Task: estimate the ML-DFT (r2SCAN) result for a FeHf2Nb2NiTa6(100) slab (P-1).
Answer: ΔE_ads(OOH) at the r²SCAN level 1.5 eV

Task: estimate the ML-r2SCAN+rVV10 result for O6Sr2Tl2W (P-31m).
Answer: CBM effective mass 0.9 m_0